Values estimated by a neural network for known or invented materials (not simulated directly):

an ML model of the study of a defect (r2SCAN+rVV10, against HSE06's band edges) run on ordered Sb2Se2.25S0.75 (P-1), point defect Ge(Se) (remark: further charges may be stable) finished: defect's formation energy in mid-gap, under the growth that favours it = 1.4 eV
ML-r2SCAN+rVV10 with HSE06 band edges run on magnesium strontium telluride (MgSrTe2) (Pca2_1), point defect Va(Te), in the growth that favours it most (remark: further charges may be stable) finished: formation energy with Fermi level in mid gap = 1.2 eV
ML-r2SCAN+rVV10 with HSE06 band edges run on ordered Hg0.25Zn0.75Se (Pmn2_1), point defect O(Se), in the growth that favours it most (remark: further charges may be stable) finished: formation energy with Fermi level in mid gap = 1.0 eV
ML-r2SCAN with HSE06 band edges run on Li2PbThTe4 (P2/m), Zn on Pb's site, in the growth that favours it most (remark: further charges may be stable) finished: formation energy with Fermi level in mid gap = 0.6 eV
ML-r2SCAN with HSE06 band edges run on calcium scandium oxide (Ca3Sc4O9) (Amm2), point defect Sc(Ca), in the growth that favours it most (remark: further charges may be stable) finished: formation energy with Fermi level in mid gap = -1.5 eV
ML-r2SCAN with HSE06 band edges run on argyrodite-type Ag7TaS6 (Pc), point defect Ga(Ta), in the growth that favours it most (remark: further charges may be stable) finished: formation energy with Fermi level in mid gap = 0.8 eV
ML-r2SCAN+rVV10 with HSE06 band edges run on ordered Mg0.5Hg0.5Se (Pna2_1), point defect Mg(Hg), in the growth that favours it most (remark: further charges may be stable) finished: formation energy with Fermi level in mid gap = -0.1 eV
an ML model of the study of a defect (r2SCAN, against HSE06's band edges) run on ordered In0.5Al0.5P (P-4m2), point defect Zn(i) (remark: further charges may be stable) finished: defect's formation energy in mid-gap, under the growth that favours it = 2.3 eV